Estimates for ideal, clean interfaces

Task: estimate the estimated r²SCAN+rVV10 result for a NiAs(10-10)/MnTiO<sub>3</sub>(0001) stack (remark: this method failed a lab check: work of separation).
Answer: work of separation 0.7 J/m²

Q: What does estimated r²SCAN+rVV10 give for a HfTe<sub>3</sub>(001)/Cu(110) stack?
A: The work of separation is 1.3 J/m².

Q: What does estimated r²SCAN+rVV10 give for a Be(10-10)/NbTe<sub>4</sub>(100) stack?
A: The work of separation is 1 J/m².

Q: What does estimated r²SCAN+rVV10 give for a Na(110)/Mo<sub>3</sub>Ge(100) stack?
A: The work of separation is 1.6 J/m².